# Predictions of a model fitted to DFT for known or invented materials (not first-principles results)

junction between ZnxMg1−xSe (x = 0.6875) and Al0.125Ga0.875P0.5Sb0.5, pseudomorphic on GaAs(110) | ML-HSE06 with spin–orbit coupling (remark: this method failed a lab check) | conduction band offset ΔEc (positive if lower in Zn0.6875Mg0.3125Se): 0.04 eV
AgAl(PO4)F (P-1, #2) | ML-r2SCAN+rVV10 | estimated VBM–CBM gap: 3.10 eV
La3ReS6 (R-3), (10-11) surface, from the bulk band edges | ML-HSE06 hybrid DFT | ionization potential (IP): 4.77 eV
a-Si3As16Sb13Se17S51 (at.%) | ML-r2SCAN+D3 (remark: a learned potential made the glass) | estimated band gap excluding tail states: 1.76 eV
C14H10F2N2 (P2_1/c, #14), point defect S_{F}, under the most favorable growth conditions for the defect | ML-r2SCAN with HSE06 band edges (remark: further charges may be stable) | defect formation energy at mid-gap: 1.26 eV
a-Ge24Se76 (at.%) | ML-r2SCAN+D3 (remark: a learned potential made the glass) | estimated band gap excluding tail states: 1.78 eV
amorphous Fe71Ge17Bi12 oxide | ML-r2SCAN+rVV10 (remark: a learned potential made the glass) | mass per unit volume: 5.60 g/cc
Sn (110) deposited on LuN (100) | ML-r2SCAN+rVV10 with HSE06 band edges (remark: this method failed a lab check) | n-type Schottky barrier: 0.00 eV
Ge (100) with a NbPt2 overlayer | ML-r2SCAN with HSE06 band edges (remark: this method failed a lab check) | n-type Schottky barrier: 0.61 eV
CaGaO (P4/nmm, #129) | ML-r2SCAN, from the Fermi surface | average plasma frequency: 5.03 eV
a-(Al2O3)0.5(Ta2O5)0.25(Sc2O3)0.25 | an ML model of a learned potential | density (d): 4.80 g/cc
InGaP2 (001) [zincblende (100)] deposited on YN (100) | ML-r2SCAN+rVV10 with HSE06 band edges | valence band offset ΔEv (positive if lower in YN): 0.65 eV
Ti7CdC6H2 (R3m, #160) | ML-r2SCAN meta-GGA | bulk modulus K: 179 GPa
Ti2V2TeAs2Se (P1), (001) surface | ML-r2SCAN meta-GGA | surface energy γ: 0.72 J/m^2
junction between LaAlxSc1−xO3 (x = 0.25) and BaSnO3, pseudomorphic on Sr0.5Pb0.5HfO3(001) | an ML model of a dielectric-dependent hybrid with spin–orbit coupling (remark: this method failed a lab check) | valence band offset ΔEv (positive if lower in BaSnO3): 0.57 eV
ZnZrAs2O8 (P2, #3), point defect Li_{Zn} | ML-r2SCAN with HSE06 band edges (remark: further charges may be stable) | (0/-) level relative to the valence band maximum: 1.22 eV